1. (112) tetragonal KLaVO4 surface in P4/nmm, no. 129: ML-r²SCAN γ_surf 0.76 J/m²